Estimates, from a fitted model

Worth remembering: KH2C2S2N2Cl (P212121) has an ML-estimated electron affinity of 2.56 eV.